formula, method, remark, work of adhesion Wad for rigid separation [J/m^2]
crystalline W3In on amorphous Al2O3, ML-r2SCAN, a learned potential made the glass, 1.64